# A fitted model's guesses

At the ML-RPBE level, Ba₄As₂S(1 0 2) surface (I-42d) shows a ΔE_O (RPBE) of -0.23 eV.

According to an ML model of the study of adsorption in HSE06 (starting from r2SCAN+rVV10's structures), Pd₂Si(0 0 1) surface (Pbcn) has an adsorption energy E_ads of CO calculated with the HSE06 hybrid functional of -0.90 eV.

According to ML-RPBE, AcRh₃Sn₂(0001) surface (P6/mmm) has a ΔE_S (RPBE) of -1.93 eV.

At the ML model of the study of adsorption in HSE06 (starting from r2SCAN's structures) level, the (131) surface of Sc4AsP3 (Cmmm) shows an adsorption energy E_ads of CO calculated with the HSE06 hybrid functional of -0.61 eV.